Estimates, from a fitted model

Columns: ML-estimated Debye temperature [K]; ML-estimated incompressibility [GPa]; ML-estimated highest phonon frequency [cm⁻¹]; ML-estimated linear thermal expansion coefficient [10⁻⁶/K]
Al2F18Fe2K2Re is 339, 43, 760, 15.7
Fe3Sb7 (iron antimonide) is 324, 90, 270, 12.6
Na2PbS4SeTm2 is 239, 46, 280, 16.2
In0.904Ti0.7328V0.1832Au0.18 intermetallic is 284, 110, 290, 12.5
Li3Mg2O6Sb is 637, 110, 670, 15.6
Ca3Cu2Ge7 (calcium copper germanide) is 323, 68, 260, 16.2
TbVCo2Sb2 (space group Pmn21) is 337, 110, 280, 10.3
Ti5In2Al intermetallic is 355, 110, 350, 11.6